Li(110)/TiO2-ended SrTiO₃(001) stack by ML-r2SCAN+rVV10 (remark: this method failed a lab check) => interfacial cleavage energy 2.0 J/m^2